This document contains no calculations or measurements, only machine-learned estimates of what each named method would give. Some random noise has been added.

The ML-predicted HSE06 hybrid DFT data give the binding energy for neutral pair from neutral constituents (isolated defects minus complex) for substitutional selenium on the arsenic site paired with substitutional hafnium on the gallium site in cubic gallium(III) arsenide as 0.76 eV.
The ML-predicted r2SCAN meta-GGA result for the segregation energy (energy change on moving the dopant from inside the semiconductor to its most stable interface site) of a substitutional zinc atom at the boundary between SiGe(110) and a film of PdSi (remark: an idealized interface) is -1.5 eV.
ML-predicted HSE06 hybrid DFT | the Ca–H complex (Ca_Ge–Hᵢ) in diamond-cubic Ge (Fd3̄m) | binding energy (positive if they attract) (between neutral defects) | about 2.0 eV
The predicted relaxed work of adhesion for Sn(100) on niobium monoxide-structured NbO(110) with nitrogen impurities at 1.1e15 cm⁻² where the two meet (remark: this method has passed no lab check, and failed one on pairs that react), using ML-predicted r2SCAN+rVV10, is about 1.0 J m-2.
Going by ML-predicted r2SCAN meta-GGA, the relaxed interfacial work of separation for the Ni(001)/rutile-structured RuO2(100) junction incorporating an amount of sulfur equivalent to 0.44 ML (remark: not checked against measurements) should be 0.42 J m-2.
This section concerns one tungsten atom in an interstitial position in the interfacial region of W/Si(110) (remark: an idealized interface), whose segregation energy (dopant energy at the best interface site minus that inside the semiconductor) in ML-predicted r2SCAN meta-GGA is -1.70 eV.
Question: For the Cd(0001)/HfO2(001) (tetragonal zirconia type) interface with an amount of carbon equivalent to 0.25 ML (remark: this method failed a lab check: a work of adhesion's change between two substrates), what is the relaxed work of separation in ML-predicted r2SCAN+rVV10? Answer: 0.37 J m-2.
For Rh(111) deposited over nitrogen at 0.57 monolayer coverage on Pt-ended delafossite-structured PtCoO2(0001) (remark: not checked against measurements), we find the ML-predicted r2SCAN meta-GGA relaxed interfacial work of separation to be 3.4 J m-2.
The ML-predicted r2SCAN meta-GGA functional places the segregation energy (dopant energy at the best interface site minus that inside the semiconductor) for the a-Sc0.6La0.4O1.5/Si(001) interface with a single silver interstitial (remark: an idealized interface; a learned potential made the glass) at about -1.49 eV.
The ML-predicted HSE06 hybrid DFT value of the pair binding energy for neutral defects (positive if bound) for a nearest-neighbor Zn_i–Na_Si pair in zinc-blende GeSi (an ordered alloy) is 4.27 eV.
